Crystal & Method & Remark & Formation energy [eV/atom] \\
\hline
amorphous tellurium titanium bismuth oxide (Ti/(Te+Ti+Bi) = 0.15, Bi/(Te+Ti+Bi) = 0.06) & ML-r²SCAN+rVV10 & a learned potential made the glass & -1.42 \\
amorphous La81Zr19 oxynitride with 24% N & ML-r²SCAN+rVV10 & a learned potential made the glass & -3.12 \\
a-ITZO (Zn:In:Sn = 72:22:6) & ML-r²SCAN+rVV10 & a learned potential made the glass & -1.61 \\
a-Si–Sb–Te (14 at.% Si, 22 at.% Sb and 64 at.% Te) & ML-r²SCAN+rVV10 & a learned potential made the glass & 0.01 \\
a-Ba–As–Se–S (30 at.% Ba, 18 at.% As, 15 at.% Se and 37 at.% S) & ML-r²SCAN+rVV10 & a learned potential made the glass & -1.20 \\
Ni–Sn–B metallic glass (64 at.% Ni, 25 at.% Sn and 11 at.% B) & ML-DFT (r2SCAN) & a learned potential made the glass & -0.06 \\
amorphous Sb23Ge20In13Se44 & ML-r²SCAN+rVV10 & a learned potential made the glass & -0.19 \\
a-Ge–Te–Se (20 at.% Ge, 14 at.% Te and 66 at.% Se) & ML-r²SCAN+rVV10 & a learned potential made the glass & -0.09 \\